Estimates only: a machine-learned model predicted what each named method would give, and no value below is a calculation or measurement. Some random noise has been added.

Turning to the zinc-carbon pair (Zn_{i}–C_{Ge}) in zinc-blende SiGe (F-43m, an ordered alloy), the ML-predicted HSE06 hybrid DFT binding energy (neutral defects, isolated defects minus complex) amounts to about 0.82 eV.
In the ML-predicted HSE06 hybrid DFT description of the complex formed by chromium at an interstitial site and cobalt at an interstitial site in silicon, the binding energy for neutral pair from neutral constituents (positive = bound) is about 1.0 eV.
Within the ML-predicted HSE06 hybrid DFT approximation, the pair binding energy (neutral pair from neutral constituents, energy cost of separating the pair) for substitutional Au on the Si site neighboring substitutional Sr on the Si site (AuSi–SrSi) in zinc-blende Si$_{0.5}$Ge$_{0.5}$ (No. 216, atomically ordered alloy) takes the value 0.8 eV.
The pairing energy (energy cost of separating the pair) for neutral defects that ML-predicted HSE06 hybrid DFT assigns to Fe on Si's site next to Pt on Ge's site in zinc-blende SiGe (F-43m, an ordered alloy) is 0.4 eV.
In the ML-predicted HSE06 hybrid DFT description of a defect pair of an interstitial silver atom and a substitutional tungsten atom (Ag_i–W_Ge) in α-Ge, the association energy (positive if bound) for neutral pair from neutral constituents is 1.5 eV.
Our ML-predicted HSE06 hybrid DFT estimate of the incremental interstitial binding energy for the Na interstitial added to the TeV complex in Si (elemental silicon) (remark: all defects neutral) is 2.0 eV.
The value we adopt for the ML-predicted HSE06 hybrid DFT binding energy (energy cost of separating the pair) for neutral defects of Ca on Si's site next to Cr on Si's site in diamond cubic Si (Fd-3m) is 2.3 eV.
For diamond-cubic Ge (Fd-3m) containing an extra Al atom between lattice sites attached to a vacant site bordered by four Al in substitutional positions, we find the ML-predicted HSE06 hybrid DFT capture energy (drop in energy on adding one neutral interstitial to the neutral cluster) to be 2.5 eV.
System: the vacancy-centred P2V cluster in diamond-cubic Ge (Fd-3m) after capturing interstitial F (remark: all defects neutral); functional: ML-predicted HSE06 hybrid DFT; binding energy of the added interstitial: about 1.8 eV.
Based on ML-predicted HSE06 hybrid DFT, the sequential binding energy (energy with which the preformed neutral cluster holds one further neutral interstitial) for a single Mo interstitial attached to a monovacancy with two Se substituted in its first shell in diamond-cubic Ge (Fd-3m) is estimated at 2.25 eV.
